non-crystalline GeSbTe (atomic ratio Ge:Sb:Te = 18:28:54) | ML-r2SCAN with HSE06's shift (remark: a learned potential made the glass; this method failed a lab check) | predicted Tauc gap: 0.55 eV
non-crystalline Al–O–N (44.2 at.% Al, 34.6 at.% O and 21.2 at.% N) | ML-r2SCAN with HSE06's shift (remark: a learned potential made the glass; this method failed a lab check) | predicted Tauc gap: 4.33 eV
non-crystalline HfTeSe (atomic ratio Hf:Te:Se = 12:58:30) | ML-r2SCAN with HSE06's shift (remark: a learned potential made the glass; this method failed a lab check) | predicted Tauc gap: 0.80 eV
non-crystalline La–Ti–Zr–Pb–O (15.7 at.% La, 10.1 at.% Ti, 7.1 at.% Zr, 4.5 at.% Pb and 62.5 at.% O) | ML-r2SCAN with HSE06's shift (remark: a learned potential made the glass; this method failed a lab check) | predicted Tauc gap: 4.04 eV
non-crystalline Al–Ge–O (23 at.% Al, 14.1 at.% Ge and 62.8 at.% O) | ML-r2SCAN with HSE06's shift (remark: a learned potential made the glass; this method failed a lab check) | predicted Tauc gap: 4.61 eV
non-crystalline La–Sr–O (28 at.% La, 15.1 at.% Sr and 57 at.% O) | ML-r2SCAN with HSE06's shift (remark: a learned potential made the glass; this method failed a lab check) | predicted Tauc gap: 4.48 eV
non-crystalline Si–Al–B–O (23.6 at.% Si, 10.6 at.% Al, 1.1 at.% B and 64.7 at.% O) | ML-r2SCAN with HSE06's shift (remark: a learned potential made the glass; this method failed a lab check) | predicted Tauc gap: 6.70 eV
non-crystalline Hf–Al–O–N (21.2 at.% Hf, 15.3 at.% Al, 59.7 at.% O and 3.8 at.% N) | ML-r2SCAN with HSE06's shift (remark: a learned potential made the glass; this method failed a lab check) | predicted Tauc gap: 4.89 eV